Estimates for ideal, clean interfaces

Q: What does ML-estimated r2SCAN+rVV10 give for Fm-3m LaSb(100) on I4/mcm Nb5Si3(100)?
A: The work of separation W_sep is 2.12 J/m².

Task: estimate the ML-estimated r2SCAN+rVV10 result for monoclinic Pt3Si(110) on a hexagonal YGa2(0001) substrate.
Answer: work of separation W_sep 3.87 J/m²